Estimated by a model fitted to DFT

Task: estimate the surrogate r²SCAN+rVV10 result for Cu<sub>3</sub>Au(100)/tantalum(V) nitride (110) (remark: this method failed a lab check: work of separation).
Answer: work of separation 1.96 J m⁻²

Task: estimate the surrogate r²SCAN+rVV10 result for CoGa(111)/Co<sub>2</sub>MnGa(111).
Answer: work of separation 5.66 J m⁻²

Q: What does surrogate r²SCAN+rVV10 give for Pt<sub>3</sub>Si(10-1)/potassium aurate (001) (remark: this method failed a lab check: work of separation)?
A: The work of separation is 0.55 J m⁻².

Q: What does surrogate r²SCAN+rVV10 give for Pm-3n V3Sb(110) on Pnma LaYO3(100) (remark: this method failed a lab check: work of separation)?
A: The work of separation is 2.38 J m⁻².

Task: estimate the surrogate r²SCAN+rVV10 result for ruthenium dioxide (101)/barium trisulfide (100) (remark: this method failed a lab check: work of separation).
Answer: work of separation 0.74 J m⁻²

Task: estimate the surrogate r²SCAN+rVV10 result for cobalt monoboride (210)/YMg(110).
Answer: work of separation 3.43 J m⁻²

Task: estimate the surrogate r²SCAN+rVV10 result for scandium vanadate (101)/BaAu<sub>2</sub>O<sub>4</sub>(112).
Answer: work of separation 1.39 J m⁻²

Q: What does surrogate r²SCAN+rVV10 give for I4/mcm CuAl2(101) on Pnma BaCu2S2(001) (remark: this method failed a lab check: work of separation)?
A: The work of separation is 2.16 J m⁻².

Q: What does surrogate r²SCAN+rVV10 give for ruthenium aluminide (111)/cubic niobium nitride (100)?
A: The work of separation is 3.5 J m⁻².

Task: estimate the surrogate r²SCAN+rVV10 result for cubic cadmium sulfide (100)/lanthanum yttrium oxide (100).
Answer: work of separation 0.86 J m⁻²

Q: What does surrogate r²SCAN+rVV10 give for Cu<sub>2</sub>CdGeTe<sub>4</sub>(110)/copper aluminum disulfide (101)?
A: The work of separation is 0.63 J m⁻².

Task: estimate the surrogate r²SCAN+rVV10 result for CoGa(111)/CuAl(001).
Answer: work of separation 3.79 J m⁻²

Q: What does surrogate r²SCAN+rVV10 give for ditungsten carbide (101)/lanthanum fluoride selenide (0001) (remark: this method failed a lab check: work of separation)?
A: The work of separation is 1.38 J m⁻².

Q: What does surrogate r²SCAN+rVV10 give for copper germanide (100)/zinc selenide (110) (remark: this method failed a lab check: work of separation)?
A: The work of separation is 0.66 J m⁻².

Q: What does surrogate r²SCAN+rVV10 give for Im-3m K(100) on Pnma SrRuO3(100)?
A: The work of separation is 1.43 J m⁻².

Task: estimate the surrogate r²SCAN+rVV10 result for YPt<sub>2</sub>(110)/potassium trisulfide (010) (remark: this method failed a lab check: work of separation).
Answer: work of separation 1.73 J m⁻²

Q: What does surrogate r²SCAN+rVV10 give for hafnium digermanide (021)/titanium carbide (100)?
A: The work of separation is 1.8 J m⁻².

Task: estimate the surrogate r²SCAN+rVV10 result for lithium cobalt oxide (0001)/hexagonal molybdenum ditelluride (0001).
Answer: work of separation 0.5 J m⁻²

Task: estimate the surrogate r²SCAN+rVV10 result for Fm-3m Pt(111) on Fm-3m LaP(100) (remark: this method failed a lab check: work of separation).
Answer: work of separation 2.65 J m⁻²

Q: What does surrogate r²SCAN+rVV10 give for Fd-3m MgCu2(111) on Ccce AuSn4(001)?
A: The work of separation is 2 J m⁻².

Task: estimate the surrogate r²SCAN+rVV10 result for Os(0001) on Ca-ended CaZrO3(010) (orthorhombic perovskite structure) (remark: this method failed a lab check: a work of adhesion's change between two substrates).
Answer: work of separation 1.27 J m⁻²

Q: What does surrogate r²SCAN+rVV10 give for dihafnium silicide (211)/hafnium(10-10)?
A: The work of separation is 3.74 J m⁻².

Q: What does surrogate r²SCAN+rVV10 give for Cmcm ZrSi2(010) on Fm-3m CaSe(100) (remark: this method failed a lab check: work of separation)?
A: The work of separation is 0.94 J m⁻².

Q: What does surrogate r²SCAN+rVV10 give for strontium titanate (110)/calcium fluoride (110)?
A: The work of separation is 0.92 J m⁻².